formula & method & energy per unit area to separate the interface into unrelaxed slabs [J/m²] \\
\hline
monolayer ZrS3 on PdBi2 & ML-r²SCAN+rVV10 & 0.36 \\